| Compound | Symmetry | Theory | Result |
|---|---|---|---|
| Ca2PtFe3P4 | P-4m2 | ML-DFT-r2SCAN | √⟨v_F²⟩ 2.23 ×10⁵ m/s |
| Hf₂ZrRh₄Ge₄ | Immm, no. 71 | ML-DFT-r2SCAN | ε″(633 nm) 21.4 |
| Ca6Y5Pd2S4O | Amm2 | ML-DFT-r2SCAN | net magnetic moment μ 0.001 μB/atom |
| Mg₄Ti₃VN₈ | R3̄m, no. 166 | ML-DFT-r2SCAN | Young's modulus 401 GPa |